Values estimated by a neural network for materials that may not exist (not calculations).

With ML-r2SCAN, we obtain for Y4BeF5 (C2/m) an estimated band gap of 0.00 eV.
Calculations on AlRbTe₃ (Cc) with ML-r2SCAN yield an electronic permittivity by r2SCAN of 5.96.